At the ML-r²SCAN level, Ag₆Cu₃Zn₅CaGe₂ (R3) shows a mean sound speed of 2.02 km/s.
At the ML-r²SCAN level, OPt₄Cu₃ (I4/mmm) shows a mean sound speed of 2.13 km/s.